BaZn2O3 in Immm, La_Ba by ML-HSE06 hybrid DFT (remark: further charges may be stable) => charge-state transition level (+/0) referenced to the VBM 3.2 eV
CdTe in F-43m, F_Te by ML-HSE06 hybrid DFT (remark: further charges may be stable) => charge-state transition level (+/0) referenced to the VBM 1.4 eV
GaP in F-43m, Cl_P by ML-DD-RSH-CAM (remark: further charges may be stable) => charge-state transition level (+/0) referenced to the VBM 1.7 eV
Tm4PtO8 in Pnma, O vacancy by ML-HSE06 hybrid DFT (remark: further charges may be stable; 4f levels left out) => charge-state transition level (+/0) referenced to the VBM 1.3 eV
RhSb2 in P21/c, Se on Sb's site by ML-HSE06 hybrid DFT (remark: further charges may be stable) => charge-state transition level (+/0) referenced to the VBM 0.2 eV
K2HgTe in P4/mmm, Te_Hg by ML-r2SCAN with HSE06 band edges (remark: further charges may be stable) => charge-state transition level (+/0) referenced to the VBM 0.5 eV
SnS2 in P42/nmc, Va_Sn by ML-r2SCAN+rVV10 with HSE06 band edges (remark: further charges may be stable) => charge-state transition level (+/0) referenced to the VBM 0.7 eV
NaCuO in I4/mmm, Nd_Na by ML-HSE06 hybrid DFT (remark: further charges may be stable; 4f levels left out) => charge-state transition level (+/0) referenced to the VBM 2.0 eV
K2PdWSe2S2 in Immm, Tb on Pd's site by ML-r2SCAN with HSE06 band edges (remark: further charges may be stable; 4f levels left out) => charge-state transition level (+/0) referenced to the VBM 1.3 eV
ScAsS3 in Pnma, O on As's site by ML-DD-RSH-CAM (remark: further charges may be stable) => charge-state transition level (+/0) referenced to the VBM 0.5 eV
ZnSe in P63mc, P_Se by ML-r2SCAN with HSE06 band edges (remark: further charges may be stable) => charge-state transition level (+/0) referenced to the VBM 0.1 eV
Ba4AgAuO6 in Cmcm, N on O's site by ML-r2SCAN with HSE06 band edges (remark: further charges may be stable) => charge-state transition level (+/0) referenced to the VBM 0.8 eV
Ca2NF in Fd-3m, Mn_Ca by ML-r2SCAN with HSE06 band edges (remark: further charges may be stable) => charge-state transition level (+/0) referenced to the VBM 1.4 eV
Mg2OS in P3m1, S on Mg's site by ML-r2SCAN+rVV10 with HSE06 band edges (remark: further charges may be stable) => charge-state transition level (+/0) referenced to the VBM 1.3 eV
cubic perovskite SrSiO3, Li_Sr by ML-HSE06 hybrid DFT (remark: further charges may be stable) => charge-state transition level (+/0) referenced to the VBM 0.0 eV
Na4Ag2BiAs in Amm2, Ge on Bi's site by ML-HSE06 hybrid DFT (remark: further charges may be stable) => charge-state transition level (+/0) referenced to the VBM 0.0 eV